Estimates for ideal, clean interfaces

[surrogate r2SCAN+rVV10] cubic Ge(111)/rhombohedral KErS₂(0001) junction: ideal work of separation = 0.37 J m-2